Predictions of a model fitted to DFT:

With ML-r2SCAN meta-GGA, we obtain for amorphous Bi66Sb19Hf15 oxide (remark: a learned potential made the glass) a DC dielectric constant of 23.3. Calculations on glassy (B0.94La0.06)2O3 with ML-r2SCAN meta-GGA (remark: a learned potential made the glass) yield a DC dielectric constant of 4.66. With ML-r2SCAN meta-GGA, we obtain for glassy Ge23.7Hf9.7O66.7 (remark: a learned potential made the glass) a DC dielectric constant of 9.1. Calculations on glassy Te18.5Sn11.5Zn4.9O65 with ML-r2SCAN meta-GGA (remark: a learned potential made the glass) yield a DC dielectric constant of 16.4. With ML-r2SCAN meta-GGA, we obtain for amorphous Ca38Al36Si26 oxide (remark: a learned potential made the glass) a DC dielectric constant of 8.8. Calculations on glassy Y23.2Al16.8O60 with ML-r2SCAN meta-GGA (remark: a learned potential made the glass) yield a DC dielectric constant of 14.5. Calculations on amorphous Si71Mg29 oxynitride with 39% N with ML-r2SCAN meta-GGA (remark: a learned potential made the glass) yield a DC dielectric constant of 7.7. With ML-r2SCAN meta-GGA, we obtain for glassy Ga38.3Hf4.7O37N19.9 (remark: a learned potential made the glass) a DC dielectric constant of 13.7. Calculations on amorphous Hf40Si38P22 oxide with ML-r2SCAN meta-GGA (remark: a learned potential made the glass) yield a DC dielectric constant of 7.5. Calculations on glassy Ti21.9Y7.2Si3.1Ta2.1O65.8 with ML-r2SCAN meta-GGA (remark: a learned potential made the glass) yield a DC dielectric constant of 23.2. Calculations on glassy Si22.1Al6.4Ge3.6Ca3.6O64.4 with ML-r2SCAN meta-GGA (remark: a learned potential made the glass) yield a DC dielectric constant of 5.42. Calculations on amorphous Si72Te28 oxide with ML-r2SCAN meta-GGA (remark: a learned potential made the glass) yield a DC dielectric constant of 6.55. Calculations on amorphous Ge35As16Te49 with ML-r2SCAN meta-GGA (remark: a learned potential made the glass) yield a DC dielectric constant of 24.4. Calculations on glassy Si22.8Ti7Ca5.3O64.9 with ML-r2SCAN meta-GGA (remark: a learned potential made the glass) yield a DC dielectric constant of 7.18. Calculations on glassy Zr28.3Hf4.5La1.7O60.3N5.2 with ML-r2SCAN meta-GGA (remark: a learned potential made the glass) yield a DC dielectric constant of 24.5. Calculations on glassy In23.8Sr9.2Al8.8O58.2 with ML-r2SCAN meta-GGA (remark: a learned potential made the glass) yield a DC dielectric constant of 13.7. Calculations on glassy Al13.1Si9.8Te8.7B4.7O63.7 with ML-r2SCAN meta-GGA (remark: a learned potential made the glass) yield a DC dielectric constant of 7.35. With ML-r2SCAN meta-GGA, we obtain for glassy Si32.4Zr5.3O36.1N26.2 (remark: a learned potential made the glass) a DC dielectric constant of 7.6. Calculations on glassy Al36.1Si4.7Y2.1O37.7N19.4 with ML-r2SCAN meta-GGA (remark: a learned potential made the glass) yield a DC dielectric constant of 9.5. Calculations on glassy Hf22.4Y10.8Al8.3O28.7N29.8 with ML-r2SCAN meta-GGA (remark: a learned potential made the glass) yield a DC dielectric constant of 20.7. Calculations on glassy antimony-tellurium-selenium (64 at.% Sb, 20 at.% Te and 16 at.% Se) with ML-r2SCAN meta-GGA (remark: a learned potential made the glass) yield a DC dielectric constant of 41.8. Calculations on amorphous Hf92Mg8 oxide with ML-r2SCAN meta-GGA (remark: a learned potential made the glass) yield a DC dielectric constant of 18.9. With ML-r2SCAN meta-GGA, we obtain for glassy La19.7Ta9Al4.7Hf2.5O64.1 (remark: a learned potential made the glass) a DC dielectric constant of 21.3. With ML-r2SCAN meta-GGA, we obtain for amorphous Sb73Lu27 oxynitride with 67% N (remark: a learned potential made the glass) a DC dielectric constant of 23.3.